Estimated by a model fitted to DFT

When In on Ga's site next to interstitial Cr in beta-Ga2O3 (C2/m) is calculated with ML-predicted DFT-HSE06 (remark: shallow levels aren't counted), the (3+/2+) defect level above the top of the valence band is 1.33 eV.
When a Mo–Li defect pair (Mo_{Al}–Li_{Al}) in α-aluminum(III) oxide (#167) is calculated with ML-DFT-HSE06 (remark: shallow levels aren't counted), the (2+/1+) defect level above the top of the valence band is 0.21 eV.
We ran surrogate DFT-HSE06 on a Mn–Pt defect pair (Mn_{i}–Pt_{Si}) in elemental silicon (remark: shallow levels aren't counted) and found that its (2+/1+) defect level above the top of the valence band is 0.04 eV.
We ran ML-estimated DFT-HSE06 on a vacancy–N defect pair (Va_{F}–N_{F}) in fluorite calcium difluoride (remark: shallow levels aren't counted) and found that its (0/1-) defect level above the top of the valence band is 4.56 eV.
When a Cr–Ga defect pair (Cr_{i}–Ga_{Si}) in β-trisilicon tetranitride (#176) is calculated with ML-estimated DFT-HSE06 (remark: shallow levels aren't counted), the (1+/0) defect level above the top of the valence band is 2.16 eV.
When a defect pair of vanadium at an interstitial site and As substituting for O in anatase titanium(IV) oxide (#141) is calculated with ML-estimated DFT-HSE06 (remark: shallow levels aren't counted), the (1+/0) defect level above the top of the valence band is 3.06 eV.
When a Li–Fe defect pair (Li_{i}–Fe_{i}) in gallium monoarsenide is calculated with surrogate DFT-HSE06 (remark: shallow levels aren't counted), the (2+/1+) defect level above the top of the valence band is 0.42 eV.
We ran estimated DFT-HSE06 on a Nb–Mg defect pair (Nb_{Si}–Mg_{Si}) in sinoite (disilicon dinitride oxide) (remark: shallow levels aren't counted) and found that its (0/1-) defect level above the top of the valence band is 1.49 eV.
When P on La's site next to Si on La's site in hexagonal La2O3 (P-3m1) is calculated with surrogate DFT-HSE06 (remark: shallow levels aren't counted), the (3+/1+) defect level above the top of the valence band is 3.65 eV.
We ran ML-DFT-HSE06 on N on O's site next to P on O's site in rutile SnO2 (P42/mnm) (remark: shallow levels aren't counted) and found that its (4+/2+) defect level above the top of the valence band is 1.58 eV.
When Mg on Y's site next to interstitial H in cubic Y2O3 (Ia-3) is calculated with ML-estimated DFT-HSE06 (remark: shallow levels aren't counted), the (1+/0) defect level above the top of the valence band is 0.64 eV.
We ran ML-estimated DFT-HSE06 on interstitial C next to interstitial Cu in wurtzite ZnO (P63mc) (remark: shallow levels aren't counted) and found that its (2+/1+) defect level above the top of the valence band is 1.13 eV.
When Al on Si's site next to Ca on Si's site in alpha-quartz SiO2 (P3221) is calculated with estimated DFT-HSE06 (remark: shallow levels aren't counted), the (1+/0) defect level above the top of the valence band is 1.11 eV.
We ran estimated DFT-HSE06 on a Li–La defect pair (Li_{i}–La_{Zr}) in monoclinic zirconium(IV) oxide (#14) (remark: shallow levels aren't counted) and found that its (1+/0) defect level above the top of the valence band is 0.6 eV.
When Sn on Zr's site next to Ta on Zr's site in ZrSiO4 (I41/amd) is calculated with estimated DFT-HSE06 (remark: shallow levels aren't counted), the (1-/2-) defect level above the top of the valence band is 5.64 eV.
We ran ML-estimated DFT-HSE06 on an O–O defect pair (O_{As}–O_{As}) in cubic boron monoarsenide (#216) (remark: shallow levels aren't counted) and found that its (2+/1+) defect level above the top of the valence band is 0.19 eV.
When a defect pair of vanadium at an interstitial site and Ni at an interstitial site in hexagonal boron nitride is calculated with estimated DFT-HSE06 (remark: shallow levels aren't counted), the (1+/0) defect level above the top of the valence band is 3.39 eV.
When a H–Be defect pair (H_{i}–Be_{Sn}) in α-tin(II) oxide (#129) is calculated with ML-predicted DFT-HSE06 (remark: shallow levels aren't counted), the (0/1-) defect level above the top of the valence band is 0.16 eV.
We ran ML-DFT-HSE06 on a Na–Cu defect pair (Na_{Hf}–Cu_{Hf}) in monoclinic hafnium(IV) oxide (remark: shallow levels aren't counted) and found that its (1-/2-) defect level above the top of the valence band is 1.12 eV.
When a Ni–Lu defect pair (Ni_{i}–Lu_{Si}) in zincblende SiGe (an ordered alloy) is calculated with ML-estimated DFT-HSE06 (remark: shallow levels aren't counted), the (0/1-) defect level above the top of the valence band is 0.49 eV.
We ran ML-DFT-HSE06 on a defect pair of vanadium at an interstitial site and N at a substitutional site in diamond (carbon) (remark: shallow levels aren't counted) and found that its (0/1-) defect level above the top of the valence band is 4.95 eV.
We ran ML-estimated DFT-HSE06 on a Na–N defect pair (Na_{i}–N_{O}) in bixbyite diindium trioxide (#206) (remark: shallow levels aren't counted) and found that its (1+/0) defect level above the top of the valence band is 1.44 eV.
We ran ML-predicted DFT-HSE06 on a Sb–Mg defect pair (Sb_{Si}–Mg_{Si}) in 4H-carborundum (#186) (remark: shallow levels aren't counted) and found that its (1+/0) defect level above the top of the valence band is 0.33 eV.
When a Mn–In defect pair (Mn_{i}–In_{Zn}) in zincblende zinc monosulfide is calculated with ML-predicted DFT-HSE06 (remark: shallow levels aren't counted), the (2+/1+) defect level above the top of the valence band is 2.11 eV.
We ran ML-estimated DFT-HSE06 on Ga on Si's site next to Ni on Si's site in HfSiO4 (I41/amd) (remark: shallow levels aren't counted) and found that its (1+/0) defect level above the top of the valence band is 0.66 eV.
When a Be–Sr defect pair (Be_{i}–Sr_{Hf}) in monoclinic hafnium zirconate (#7) (an ordered alloy) is calculated with estimated DFT-HSE06 (remark: shallow levels aren't counted), the (2+/0) defect level above the top of the valence band is 0.87 eV.
When a Ti–In defect pair (Ti_{W}–In_{W}) in 2H-tungsten(IV) sulfide is calculated with surrogate DFT-HSE06 (remark: shallow levels aren't counted), the (2-/3-) defect level above the top of the valence band is 1.11 eV.
When a N–vacancy defect pair (N_{i}–Va_{Ga}) in gallium mononitride is calculated with estimated DFT-HSE06 (remark: shallow levels aren't counted), the (1-/2-) defect level above the top of the valence band is 2.63 eV.
When a Zn–C defect pair (Zn_{Al}–C_{N}) in aluminium nitride is calculated with ML-DFT-HSE06 (remark: shallow levels aren't counted), the (2+/0) defect level above the top of the valence band is 1.11 eV.
We ran surrogate DFT-HSE06 on a vacancy–Ga defect pair (Va_{O}–Ga_{O}) in monoclinic indium gallium zinc oxide (#10) (an ordered alloy) (remark: shallow levels aren't counted) and found that its (3+/2+) defect level above the top of the valence band is 1.72 eV.
When a Fe–vacancy defect pair (Fe_{i}–Va_{Mo}) in molybdenite (moly disulfide) (#194) is calculated with estimated DFT-HSE06 (remark: shallow levels aren't counted), the (0/1-) defect level above the top of the valence band is 0.53 eV.